Approximate values from a learned model for materials that may not exist

ML-r2SCAN+rVV10 predicts that perovskite LaRhO3(001) with a hexagonal GaN(10-10) overlayer has a shortest interatomic distance across the interface of 1.87 angstrom.

ML-r2SCAN+rVV10 gives Pm-3m NbRh3(110) on P21/c HfO2(111) a shortest interatomic distance across the interface of 1.96 angstrom.

ML-r2SCAN+rVV10 gives P-62m SrAs(10-10) on I-42d AgAlSe2(101) a shortest interatomic distance across the interface of 2.45 angstrom.

ML-r2SCAN+rVV10 gives Fm-3m ZrO2(110) on Pnma SnSe(100) a shortest interatomic distance across the interface of 2.18 angstrom.

ML-r2SCAN+rVV10 gives MoSi2-type OsAl2(101) with a tetragonal FePt(001) overlayer a shortest interatomic distance across the interface of 2.41 angstrom.

ML-r2SCAN+rVV10 gives tetragonal HfO2(001) with an A15 Nb3Te(100) overlayer a shortest interatomic distance across the interface of 2.08 angstrom.

ML-r2SCAN+rVV10 gives cubic Lu2O3(100) with a CsCl-type PrHg(111) overlayer a shortest interatomic distance across the interface of 2.27 angstrom.

ML-r2SCAN+rVV10 gives P63/mmc Er(10-10) on C2/c LiTa3O8(11-1) a shortest interatomic distance across the interface of 2.16 angstrom.